1. TaTi6Si9 (P4mm): ML-r²SCAN formation energy -0.64 eV atom⁻¹
2. PbTi3O7 (P21/m), Mn on Ti's site: ML-r²SCAN with HSE06 band edges (remark: further charges may be stable) E(-1/0) - E_VBM 1.72 eV
3. B7AlSb8 (F-43m): ML-r²SCAN+rVV10 direction-averaged coefficient of linear thermal expansion (CLTE) at room temperature 4.8 ppm/K
4. Ta3Sc on an a-Al2O3 substrate: ML-r²SCAN (remark: a learned potential made the glass; this method failed a lab check) eWF 3.58 eV
5. Al0.6875Ga0.3125As0.3125Sb0.6875/GaSb, pseudomorphic on InAs(110): ML-HSE06 + SOC (remark: this method failed a lab check) ΔEv (Al0.6875Ga0.3125As0.3125Sb0.6875 relative to GaSb) -0.44 eV
6. monolayer WSi2N4 on Co(0001): ML-r²SCAN+rVV10 with HSE06 band edges (remark: this method failed a lab check) electron Schottky barrier 1.01 eV
7. W2HfO6 (P2_1/c): ML-r²SCAN plasma frequency 1.18 eV
8. WCaIrF8 (I-4): ML-r²SCAN+U elastic shear modulus 15.5 GPa
9. P42/mnm ZnF2(100) on Fm-3m CaF2(111): ML-r²SCAN+rVV10 (remark: this method failed a lab check) work of separation (WoS) 0.89 J/m^2
10. LaSr2Ge6 (P4/mbm): ML-r²SCAN electron-phonon resistivity at 300 K 86 μΩ cm
11. amorphous Ca53Mg47 oxide: ML-r²SCAN+rVV10 (remark: a learned potential made the glass) ρ 2.91 g/cm³
12. InAgS2 (Fd-3m), Nb incorporated on the Ag sublattice: ML-HSE06 (remark: further charges may be stable) E(-1/0) - E_VBM 1.30 eV
13. MgMoTeO6 (P21212), Te and Mg on each other's sites, charge: 0: ML-r²SCAN+rVV10 defect formation energy E_form of a closely spaced antisite pair 2.26 eV
14. NaTaO3/KTa0.25Nb0.75O3, pseudomorphic on SrZrO3(001): an ML model of a dielectric-dependent hybrid + SOC (remark: this method failed a lab check) ΔEc (KTa0.25Nb0.75O3 relative to NaTaO3) -0.82 eV
15. Ba(110) on WO3(001) (monoclinic tungsten trioxide structure): ML-r²SCAN+rVV10 with HSE06 band edges electron Schottky barrier 0.00 eV
16. Cr3Sb(PO4)4 (Pm): ML-HSE06 predicted E_gap 2.25 eV
17. RuO2(110)/MoSe2 monolayer: ML-r²SCAN+rVV10 unrelaxed work of adhesion 0.42 J/m^2
18. LaRh3 on diamond(001): ML-r²SCAN with HSE06 band edges (remark: this method failed a lab check) electron Schottky barrier 4.17 eV
19. melt-quenched amorphous As18Hf6Te76: ML-r²SCAN+rVV10 (remark: a learned potential made the glass) energy of formation from the elements 0.03 eV atom⁻¹
20. ZnMgS (Zn content 56.25%)/InGaP (In content 31.25%), pseudomorphic on Zn0.5625Mg0.4375S(001): ML-HSE06 + SOC (remark: this method failed a lab check) ΔEc (In0.3125Ga0.6875P relative to Zn0.5625Mg0.4375S) -0.08 eV
21. Pa3CS3 (P2_1/m): ML-r²SCAN+rVV10 B0 100 GPa
22. CoAl(110) on MgO(001) (rock salt structure): ML-r²SCAN+rVV10 with HSE06 band edges electron Schottky barrier 3.88 eV
23. (01-11)-oriented SrBa3Sb2O9 surface (P-3m1), from the bulk band edges: ML-r²SCAN valence band maximum below the vacuum level 4.16 eV
24. Nb5Si3 on 4H-SiC(0001): ML-r²SCAN interface energy 2.48 J/m^2